Within ML-r2SCAN with HSE06 band edges, MgIr₂/ZnO(0001̄) (remark: this method failed a lab check) is found to have a barrier height ΦBn of 0.08 eV.

RhGa/AlGaSb₂(001) was studied in ML-r2SCAN with HSE06 band edges (remark: this method failed a lab check), where its barrier height ΦBn equals 0.50 eV.

Within ML-r2SCAN with HSE06 band edges, NbIr/Si(001) (remark: this method failed a lab check) is found to have a barrier height ΦBn of 0.49 eV.

VRh₃/c-BN(110) was studied in ML-r2SCAN with HSE06 band edges (remark: this method failed a lab check), where its barrier height ΦBn equals 3.12 eV.

ZrVSi/ZnTe(001) was studied in ML-r2SCAN with HSE06 band edges (remark: this method failed a lab check), where its barrier height ΦBn equals 1.27 eV.

Within ML-r2SCAN with HSE06 band edges, La₅Si₃/AlN(0001) (remark: this method failed a lab check) is found to have a barrier height ΦBn of 2.08 eV.

Within ML-r2SCAN with HSE06 band edges, MgRh/Si(001), with Au segregation (remark: this method failed a lab check) is found to have a barrier height ΦBn of 0.58 eV.

Within ML-r2SCAN with HSE06 band edges, MgGa2 on Ge(110) (remark: this method failed a lab check) is found to have a barrier height ΦBn of 0.60 eV.

Pt₂Te₃/N-terminated diamond(001) was studied in ML-r2SCAN with HSE06 band edges (remark: this method failed a lab check), where its barrier height ΦBn equals 3.29 eV.

YGe on InP(001) was studied in ML-r2SCAN with HSE06 band edges (remark: this method failed a lab check), where its barrier height ΦBn equals 0.11 eV.

PtGe/SiGe(110) was studied in ML-r2SCAN with HSE06 band edges (remark: this method failed a lab check), where its barrier height ΦBn equals 0.86 eV.

WB/Si(001), with Cl segregation was studied in ML-r2SCAN with HSE06 band edges (remark: this method failed a lab check), where its barrier height ΦBn equals 0.54 eV.

Within ML-r2SCAN with HSE06 band edges, VSb₂/AlN(0001) (remark: this method failed a lab check) is found to have a barrier height ΦBn of 1.89 eV.

ReB2 on Si(110) was studied in ML-r2SCAN with HSE06 band edges (remark: this method failed a lab check), where its barrier height ΦBn equals 0.42 eV.

NbPd3 on Ge(111) was studied in ML-r2SCAN with HSE06 band edges (remark: this method failed a lab check), where its barrier height ΦBn equals 0.61 eV.

Within ML-r2SCAN with HSE06 band edges, TaMoN/InAlP₂(001) (remark: this method failed a lab check) is found to have a barrier height ΦBn of 1.08 eV.